Q: What does ML-r2SCAN+U give for MoGd₃O₇ (space group #62)?
A: The hole effective mass mh* is 4.7 m₀.

Task: estimate the ML-r2SCAN+rVV10 result for InCsB₂N₂ (space group #166).
Answer: ΔEf -0.94 eV/atom

Q: What does an ML model of a dielectric-dependent hybrid+SOC give for the β-Al₁.₂₅In₀.₅Ga₀.₂₅O₃/β-AlGa₀.₇₅In₀.₂₅O₃ heterojunction, pseudomorphic on β-Al₁.₅Ga₀.₅O₃(2̄01) (remark: this method failed a lab check)?
A: The valence band offset of β-Al₁.₂₅In₀.₅Ga₀.₂₅O₃ with respect to β-AlIn₀.₂₅Ga₀.₇₅O₃ is 0.19 eV.

Q: What does ML-HSE06+SOC give for the Cd₀.₅₆₂₅Zn₀.₄₃₇₅Se/Mg₀.₅₆₂₅Hg₀.₄₃₇₅Se heterojunction, pseudomorphic on Zn₀.₆₂₅Cd₀.₃₇₅Se(001) (remark: this method failed a lab check)?
A: The valence band offset of Zn₀.₄₃₇₅Cd₀.₅₆₂₅Se with respect to Hg₀.₄₃₇₅Mg₀.₅₆₂₅Se is 0.07 eV.